Estimated by a model fitted to DFT

crystal, theory, remark, separation work [J/m²]
osmium(0001) (P63/mmc) on top of zinc oxide (10-10) (P63mc), ML-estimated r2SCAN+rVV10, this method failed a lab check: work of separation, 1.92
P63/mmc Nb4AlC3(0001) on R-3m RbTmO2(10-14), ML-estimated r2SCAN+rVV10, this method failed a lab check: work of separation, 1.42
Fm-3m SrS(100) on P-3m1 HfS2(0001), ML-estimated r2SCAN+rVV10, -, 0.35
platinum(100) (Fm-3m) on top of iron monostannide (0001) (P6/mmm), ML-estimated r2SCAN+rVV10, -, 4.7
tetrapalladium sulfide (100) (P-421c) on top of sodium chloride (110) (Fm-3m), ML-estimated r2SCAN+rVV10, this method failed a lab check: work of separation, 0.81
LaRh(010) (Cmcm) on top of tantalum disulfide (0001) (P63/mmc), ML-estimated r2SCAN+rVV10, -, 1.94
yttrium disilicide (11-20) (P6/mmm) on top of copper gallium diselenide (101) (I-42d), ML-estimated r2SCAN+rVV10, this method failed a lab check: work of separation, 0.94
CuAu(101) (P4/mmm) on top of lithium niobate (11-20) (R3c), ML-estimated r2SCAN+rVV10, this method failed a lab check: work of separation, 1.18